Predictions of a model fitted to DFT for materials that may not exist.

ML-r2SCAN predicts that a-Co–P (77 at.% Co and 23 at.% P) (remark: a learned potential made the glass) has a density of 8.03 g/cm³.